yttrium vanadium selenide (Y5V4Se) (space group Immm), (001)-oriented surface / ML-RPBE / RPBE-calculated nitrogen adsorption energy ΔE_N*: -2.3 eV
largely disordered PtTi in contact with amorphous HfO2 / ML-r2SCAN (remark: a learned potential made the glass) / work of separation with slabs frozen at the interface geometry: 4.0 J/m^2
hexagonal TaB2(0001) grown on orthorhombic TlF(100) / ML-r²SCAN+rVV10 (remark: this method failed a lab check) / ideal work of separation (W_sep): 1.0 J/m^2
ZnO(000-1) covered by Nb3Ge / ML-r²SCAN with HSE06 band edges (remark: this method failed a lab check) / n-SBH: 0.2 eV
Mn7Al7Si12Ge (space group P21/m) / ML-DD-RSH-CAM / predicted E_g: 0.6 eV
gadolinium lutetium mercury oxide (Gd3LuHg2O8) (space group C2/m) / ML-r2SCAN / incompressibility: 113 GPa
ZrHfN2 (space group R-3m), (0001) surface / ML-r2SCAN / γ_surf: 2.9 J/m^2
1L-PdSe2/Y(0001) / ML-r²SCAN+rVV10 / unrelaxed interfacial cleavage energy: 5.5 J/m^2
α-W, isolated Ge solute atom / ML-r2SCAN / enthalpy of solution from the pure element: 1.2 eV
γ′-Cu3Al(100) grown on rhombohedral NaRhO2(10-14) / ML-r²SCAN+rVV10 (remark: this method failed a lab check) / ideal work of separation (W_sep): 1.9 J/m^2
In0.1875Ga0.8125As0.6875Sb0.3125/InGaAs (In content 75%), coherently strained to (001)-oriented GaAs / ML-HSE06 + SOC (remark: this method failed a lab check) / ΔE_v (In0.1875Ga0.8125As0.6875Sb0.3125 relative to In0.75Ga0.25As): 0.3 eV
calcium molybdenum tungsten oxide (CaMo2WO8) (space group P21/m) / ML-HSE06, on the structure from r²SCAN+U / electronic dielectric constant: 6.4